Estimated by a model fitted to DFT

At the estimated r2SCAN+rVV10 level, hexagonal Cr2AlC(0001) on rhombohedral Pt3Te4(0001) shows a work of separation of 2.52 J/m².
At the estimated r2SCAN+rVV10 level, Pm-3m TmIn3(100) on P42/nmc ZrO2(001) (remark: this method failed a lab check: work of separation) shows a work of separation of 1.36 J/m².
According to estimated r2SCAN+rVV10, fcc Ag(111) on hexagonal YGa2(10-11) has a work of separation of 1.97 J/m².
At the estimated r2SCAN+rVV10 level, cubic FeCo(110) on hexagonal LaZn5(10-10) shows a work of separation of 3.29 J/m².